Estimates from a network trained on simulations for materials that may not exist (not calculations)

Task: estimate the ML-HSE06 hybrid DFT result for indium sulfide bromide in Cmm2.
Answer: estimated VBM–CBM gap 2.87 eV

Task: estimate the ML-r2SCAN meta-GGA result for the (012) face of MgMn2B6 in Immm.
Answer: workfunction 4.50 eV

Q: What does ML-r2SCAN+U give for Bi2FeAlO6 in R3 (calculated at 300 K)?
A: The monoisotopic lattice thermal conductivity is 3.4 W/(m·K).

Task: estimate the ML-r2SCAN+rVV10 result for amorphous Al79Y21 oxide (remark: a learned potential made the glass).
Answer: density ρ 3.64 g/cm^3